Wherever a method is named below, the value is a machine-learned estimate of what it would give, not a calculation or measurement. Some random noise has been added.

Entry for the complex formed when interstitial Sc joins the dopant-decorated vacancy Sn4V in diamond cubic elemental silicon (remark: all defects neutral): ML-predicted HSE06 incremental interstitial binding energy = 1.0 eV.
Result for a cluster of one Mg and two Be substituted next to a vacancy in diamond-cubic germanium (Fd-3m, No. 227), ML-predicted HSE06 level, total binding energy (fully separated minus clustered, neutral charge states throughout): about 2.69 eV.
Result for Cr on Ge's site next to interstitial S in zinc-blende SiGe (F-43m, an ordered alloy), ML-predicted HSE06 level, association energy (positive if bound) for neutral defects: 1.39 eV.
Question: For the carbon–molybdenum complex (C$_\text{Ge}$–Mo$_\text{i}$) in germanium, what is the binding energy for neutral pair from neutral constituents (positive means attraction) in ML-predicted HSE06? Answer: 1.6 eV.
Modelling Hf at a substitutional site complexed with P at a substitutional site in diamond cubic Si (Fd-3m, No. 227) with ML-predicted HSE06, one finds that the binding energy for neutral pair from neutral constituents (isolated defects minus complex) is 0.9 eV.
We consider the defect in silicon made by adding an extra S atom between lattice sites to the dopant-decorated vacancy Te4V, for which the ML-predicted HSE06 interstitial trapping energy (energy before capture minus energy after, neutral charge states throughout) is 0.4 eV.
The ML-predicted HSE06 data give the association energy (isolated defects minus complex) for neutral defects for Ag at an interstitial site complexed with a Be substitutional in silicon as 1.6 eV.
Evaluating the binding energy E_b (neutral pair from neutral constituents, > 0 is attractive) for Au on Si's site next to Zr on Si's site in diamond cubic Si (Fd-3m) with ML-predicted HSE06 gives 1.2 eV.
We consider Sn on Si's site next to interstitial Pd in diamond cubic Si (Fd-3m), for which the ML-predicted HSE06 E_b for neutral pair from neutral constituents (positive means attraction) is 0.1 eV.
Based on ML-predicted HSE06, the total neutral-cluster binding energy for the NC2V cluster in diamond cubic Si is estimated at about 3.4 eV.
In ML-predicted HSE06, the binding energy (neutral defects, energy released on pairing) associated with the complex formed by interstitial C and Ru at a substitutional site in diamond cubic silicon (Fd3̄m, No. 227) is about 1.8 eV.
Question: For the (Zr<sub>Si</sub> + Ag<sub>i</sub>) complex in zinc-blende Si<sub>0.5</sub>Ge<sub>0.5</sub> (modeled as an ordered alloy), what is the binding energy E<sub>b</sub> for neutral pair from neutral constituents (> 0 is attractive) in ML-predicted HSE06? Answer: 2.3 eV.
For the total binding energy for the vacancy-centred N2AlV cluster in Si-I (remark: all defects neutral), the ML-predicted HSE06 value is 6.03 eV.
Within ML-predicted HSE06, the binding energy E_b (positive means attraction) for neutral defects for oxygen at the germanium position neighboring boron in an interstitial position in zincblende Si0.5Ge0.5 (F-43m, no. 216, alloy in an ordered configuration) comes to about 4.0 eV.
